| compound | space group | case | theory | tensile surface stress averaged over directions [N/m] |
|---|---|---|---|---|
| C6H18N4O6(010) slab | P2_1/c, No. 14 | - | ML-r2SCAN+rVV10 | 0.07 |
| YCuS2 | P3m1 | (0001) surface | ML-r2SCAN+rVV10 | -0.11 |
| Nb2Ni4O9(01-14) slab | P-3c1, No. 165 | - | ML-r2SCAN | 0.18 |
| FeVO4 (ferric vanadate) | C2/m, No. 12 | (110) slab | ML-r2SCAN | 2.19 |
| AuZr2(110) slab | I4/mmm, No. 139 | - | ML-r2SCAN | 2.12 |
| As2CoO6(001) slab | P4_2/mnm, No. 136 | - | ML-r2SCAN+U | -0.13 |
| ZrRhAs(103) slab | I4/mmm, No. 139 | - | ML-r2SCAN+rVV10 | 2.09 |
| Mo3Sb(110) slab | C222_1, No. 20 | - | ML-r2SCAN | 2.52 |
| ScNi2 | Fd-3m | (111) surface | ML-r2SCAN | 2.21 |
| SnSr2BaSeS3(20-1) slab | Cm, No. 8 | - | ML-r2SCAN+rVV10 | 0.40 |
| Au4CeCa2Sr(01-12) slab | R-3m, No. 166 | - | ML-r2SCAN | 0.66 |
| RaMnF4 | Cmc21 | (110) surface | ML-r2SCAN+U | 0.31 |
| SrTe (strontium telluride) | Fm-3m, No. 225 | (311) slab | ML-r2SCAN+rVV10 | 0.43 |
| Sb3Mo(110) slab | Fm-3m, No. 225 | - | ML-r2SCAN | 1.09 |
| MnMgO3(211) slab | Pm-3m, No. 221 | - | ML-r2SCAN+U | 0.39 |
| TaO4B4 | I4/m | (001) surface | ML-r2SCAN | 1.77 |